Properties predicted by machine learning for materials that may not exist

Compound  Space group  Method  α_s (opaque sample) [%]
intermetallic Rh₃Sc₅  No. 139  ML-r²SCAN  45.8
intermetallic Ca₂BaIr  No. 63  ML-r2SCAN+rVV10  49.6
intermetallic MgGa₈  No. 139  ML-r²SCAN  9.6
Pd₈Ga₂Te (palladium gallium telluride)  No. 12  ML-r²SCAN  39.1
Y4BeSb5  I4/m  ML-r2SCAN+rVV10  58.4
intermetallic AgPt₂Zn₂  No. 12  ML-r²SCAN  32.5
BaSr4F12  Im-3m  ML-r²SCAN  81.8
intermetallic Ta₅Ru₂Ni₆  No. 166  ML-r²SCAN  37.1
InNb₂Sb  No. 166  ML-r²SCAN  45.7
TiTaRhAu  I-4m2  ML-r²SCAN  39.2
La₅ScSe₆ (lanthanum scandium selenide)  No. 2  ML-r2SCAN+rVV10  44.5
intermetallic Y₁₀Al₅Ga₁₃  No. 123  ML-r²SCAN  40.2
ReTc₂Si (rhenium technetium silicide)  No. 123  ML-r²SCAN  40.5
intermetallic VCoSn  No. 194  ML-r²SCAN  46.8
PdZr2  I4/mmm  ML-r²SCAN  38.0
Ho3MgZn3GaNi  P-3m1  ML-r²SCAN  39.2
LaFeRuSi₂ (lanthanum iron ruthenium silicide)  No. 119  ML-r²SCAN  48.9
Ta5W11  Pm  ML-r²SCAN  37.5
intermetallic YbPd₅  No. 191  ML-r²SCAN  33.3
Y₂HfScP₄ (yttrium hafnium scandium phosphide)  No. 160  ML-r²SCAN  59.5
Ba₂SrSi₆ (barium strontium silicide)  No. 191  ML-r²SCAN  38.4
Sc2Mg2Zn  I4/mmm  ML-r²SCAN  36.6
AsC₃Hf₄  No. 194  ML-r²SCAN  50.5
intermetallic CrNiMn  No. 20  ML-r²SCAN  42.2
Ge₉N₅Y₂  No. 139  ML-r²SCAN  54.6
intermetallic SrPdPtSn₂  No. 129  ML-r²SCAN  34.3
LaPtTe (lanthanum platinum telluride)  No. 109  ML-r2SCAN+rVV10  58.9
TlCrFeP3  Cm  ML-r²SCAN  51.5
S6RhCu2  P-62m  ML-r²SCAN  60.9
ScPdSn  Pnma  ML-r²SCAN  48.9
Se9Ir2Pd  P4/mmm  ML-r²SCAN  46.5
Ni₄MnSb₅ (nickel manganese antimonide)  No. 87  ML-r2SCAN+rVV10  38.4